Machine-learning estimates, not calculations

formula & space group & case & functional & result \\
\hline
elemental silicon-I & - & interstitial vanadium atom next to an interstitial iron atom & ML-HSE06 hybrid DFT & binding energy (positive if they attract) (Fe_i(0) + vanadium_i(0) → Fe_i–vanadium_i(0)) 0.74 eV \\
m-hafnium dioxide & - & hafnium vacancy next to a hafnium vacancy & surrogate HSE06 hybrid DFT & binding energy (positive if they attract) (v_Hf(-2) + v_Hf(-1) → v_Hf–v_Hf(-3)) 1.54 eV \\
ZB indium(III) phosphide & - & interstitial copper atom next to a carbon-for-phosphorus substitution & surrogate HSE06 hybrid DFT & binding energy (positive if they attract) (Fermi level at the conduction band's bottom) 0.58 eV \\
zinc-blende SiGe & F-43m & vacancy of Si next to interstitial C, an ordered alloy & surrogate HSE06 hybrid DFT & binding energy (positive if they attract) (v_Si(0) + C_i(0) → v_Si–C_i(0)) 2.43 eV \\
A-type lanthanum(III) oxide & - & nitrogen-for-oxygen substitution next to an iron-for-lanthanum substitution & surrogate HSE06 hybrid DFT & binding energy (positive if they attract) (Fe_La(+2) + N_O(+5) → Fe_La–N_O(+7)) 1.01 eV \\
low quartz (silicon dioxide) & - & iron-for-silicon substitution next to a beryllium-for-silicon substitution & ML-predicted HSE06 hybrid DFT & binding energy (positive if they attract) (Fermi level at the conduction band's bottom) -1.79 eV \\
theta-aluminium oxide & - & germanium-for-aluminum substitution next to a boron-for-aluminum substitution & ML-predicted HSE06 hybrid DFT & binding energy (positive if they attract) (B_Al(0) + Ge_Al(+1) → B_Al–Ge_Al(+1)) 0.1 eV \\
InGaZnO4 & P2/m & Ca on In's site next to La on In's site, an ordered alloy & ML-predicted HSE06 hybrid DFT & binding energy (positive if they attract) (between neutral defects) 0.21 eV \\
ZB gallium(III) arsenide & - & interstitial lithium atom next to a phosphorus-for-arsenic substitution & ML-predicted HSE06 hybrid DFT & binding energy (positive if they attract) (between neutral defects) -0.07 eV \\
rutile germanium oxide & - & phosphorus-for-germanium substitution next to a beryllium-for-germanium substitution & surrogate HSE06 hybrid DFT & binding energy (positive if they attract) (Be_Ge(-2) + P_Ge(+1) → Be_Ge–P_Ge(-1)) 1.13 eV \\
α-SnO & P4/nmm & Cl on O's site next to S on O's site & surrogate HSE06 hybrid DFT & binding energy (positive if they attract) (between neutral defects) 0.06 eV \\
h-boron nitride & P6$_{3}$/mmc, no. 194 & interstitial cobalt atom next to a titanium-for-boron substitution & ML-estimated HSE06 hybrid DFT & binding energy (positive if they attract) (Fermi level at the valence band's top) -1.22 eV \\
HfSiO$_{4}$ (hafnium orthosilicate) & I4$_{1}$/amd, no. 141 & phosphorus-for-oxygen substitution next to a molybdenum-for-hafnium substitution & surrogate HSE06 hybrid DFT & binding energy (positive if they attract) (between neutral defects) 1.96 eV \\
wurtzite gallium(III) nitride & - & phosphorus-for-nitrogen substitution next to an arsenic-for-gallium substitution & ML-predicted HSE06 hybrid DFT & binding energy (positive if they attract) (Fermi level at the valence band's top) 0.27 eV \\
diamond (carbon) & - & substitutional nickel next to substitutional arsenic & ML-predicted HSE06 hybrid DFT & binding energy (positive if they attract) (Fermi level at the valence band's top) -0.58 eV \\
wurtzite aluminium nitride & P6$_{3}$mc, no. 186 & interstitial carbon atom next to a tellurium-for-nitrogen substitution & ML-predicted HSE06 hybrid DFT & binding energy (positive if they attract) (Te_N(+1) + C_i(-1) → Te_N–C_i(0)) 1.41 eV \\
HfZrO$_{4}$ (hafnium zirconate) & Pc, no. 7 & interstitial sodium atom next to an interstitial copper atom, compositionally ordered alloy & ML-estimated HSE06 hybrid DFT & binding energy (positive if they attract) (Fermi level at mid-gap) 0.02 eV \\
4H-carborundum & P6$_{3}$mc, no. 186 & interstitial nitrogen atom next to a boron-for-carbon substitution & estimated HSE06 hybrid DFT & binding energy (positive if they attract) (Fermi level at the valence band's top) 3.52 eV \\
2H-tungsten disulphide & - & sodium-for-tungsten substitution next to a fluorine-for-sulfur substitution & ML-estimated HSE06 hybrid DFT & binding energy (positive if they attract) (F_S(0) + Na_W(-2) → F_S–Na_W(-2)) 2.58 eV \\
bixbyite In2O3 & Ia-3 & Ag on In's site next to Hf on In's site & ML-HSE06 hybrid DFT & binding energy (positive if they attract) (Fermi level at the conduction band's bottom) 0.94 eV \\
monoclinic zirconium oxide & - & oxygen interstitial next to an aluminum-for-zirconium substitution & surrogate HSE06 hybrid DFT & binding energy (positive if they attract) (Al_Zr(-1) + O_i(0) → Al_Zr–O_i(-1)) 0.55 eV \\
cubic yttrium(III) oxide & - & zirconium-for-yttrium substitution next to a sulfur-for-oxygen substitution & ML-estimated HSE06 hybrid DFT & binding energy (positive if they attract) (S_O(0) + Zr_Y(-1) → S_O–Zr_Y(-1)) 0.71 eV \\
β-trisilicon tetranitride & - & interstitial iron atom next to a titanium-for-silicon substitution & estimated HSE06 hybrid DFT & binding energy (positive if they attract) (Fermi level at the valence band's top) 0.34 eV \\
Si2N2O & Cmc21 & Zr on Si's site next to a vacancy of O & surrogate HSE06 hybrid DFT & binding energy (positive if they attract) (Fermi level at the valence band's top) 1.41 eV \\
rutile titania & - & interstitial chromium atom next to a calcium-for-titanium substitution & ML-HSE06 hybrid DFT & binding energy (positive if they attract) (Fermi level at the host's own trapped hole's level) 0.36 eV \\
2H-WSe2 & P63/mmc & P on Se's site next to Si on Se's site & surrogate HSE06 hybrid DFT & binding energy (positive if they attract) (P_Se(-1) + Si_Se(0) → P_Se–Si_Se(-1)) 0.35 eV \\
rhombohedral perovskite lanthanum aluminum oxide & - & sodium-for-lanthanum substitution next to a molybdenum-for-lanthanum substitution & ML-HSE06 hybrid DFT & binding energy (positive if they attract) (Mo_La(+3) + Na_La(-2) → Mo_La–Na_La(+1)) 1.01 eV \\
zinc-blende ZnSe & F-43m & Lu on Zn's site next to a vacancy of Zn & ML-HSE06 hybrid DFT & binding energy (positive if they attract) (Lu_Zn(+1) + v_Zn(0) → Lu_Zn–v_Zn(+1)) 0.39 eV \\
β-gallia & C2/m, no. 12 & zirconium-for-gallium substitution next to a phosphorus-for-gallium substitution & surrogate HSE06 hybrid DFT & binding energy (positive if they attract) (P_Ga(+2) + Zr_Ga(+1) → P_Ga–Zr_Ga(+3)) -0.52 eV \\
CaF2 & Fm-3m & Re on Ca's site next to W on Ca's site & ML-predicted HSE06 hybrid DFT & binding energy (positive if they attract) (Re_Ca(-2) + W_Ca(-1) → Re_Ca–W_Ca(-3)) 1.16 eV \\
wurtzite zinc(II) oxide & - & interstitial iron atom next to a nitrogen-for-oxygen substitution & ML-estimated HSE06 hybrid DFT & binding energy (positive if they attract) (between neutral defects) 2.04 eV \\